Machine-learning estimates, not calculations

Compound, Space group, System, Functional, Remark, Result
HfZrO4, Pc, "titanium on the hafnium site paired with interstitial iron, an ordered alloy", ML-HSE06, shallow levels aren't counted, +1/0 charge-state transition energy above the VBM 3.37 eV
cubic In2O3, -, single Sc atom replacing In and substitutional Si on the O site side by side, ML-predicted HSE06, shallow levels aren't counted, position of the +2/0 level above the VBM 2.32 eV
rutile GeO2, P42/mnm, nearest-neighbour pair of the Mg_Ge substitutional defect and a single Lu atom replacing Ge, ML-HSE06, shallow levels aren't counted, thermodynamic +1/0 level above the valence band 0.21 eV
diamond cubic Si, -, Bi_Si-Cl_i pair, ML-estimated HSE06, shallow levels aren't counted, +2/0 ionization level above the VBM 0.61 eV
zinc-blende BAs, -, substitutional Mg on the B site immediately neighbouring Ni substituting for B, ML-predicted HSE06, shallow levels aren't counted, transition level for 0/-1 relative to the VBM 0.6 eV
aluminum nitride, -, hydrogen in an interstitial position neighboring vanadium in an interstitial position, ML-predicted DFT-HSE06, shallow levels aren't counted, (2+/+) level relative to the valence band maximum 2.35 eV
bixbyite Sc2O3, -, single Mo atom replacing Sc in the first coordination shell of Cl substituting for O, ML-HSE06, shallow levels aren't counted, +1/0 charge-state transition energy above the VBM 4.51 eV
α-quartz SiO2, -, substitutional F on the O sublattice next to a Nb_Si substitution, ML-predicted HSE06, shallow levels aren't counted, ε(0/-1) referenced to the valence band edge 5.86 eV
HfO2, Pca21, Re_Hf-Hf_i complex, estimated HSE06, shallow levels aren't counted, (-2/-3) level measured from the valence band maximum 5.29 eV
zinc-blende GaAs, -, Nb substituting for Ga paired with one B atom in place of a host Ga atom at nearest-neighbour distance, estimated HSE06, shallow levels aren't counted, E(+2/+1) − E_VBM 0.36 eV
bulk hexagonal BN, -, C on B's site next to interstitial Cu, estimated HSE06, shallow levels aren't counted, thermodynamic +2/+1 level above the valence band 2.09 eV
germanium, -, In substituting for Ge and the Ni_Ge substitutional defect on neighbouring sites, estimated HSE06, shallow levels aren't counted, transition level above valence band (0/-1) 0.09 eV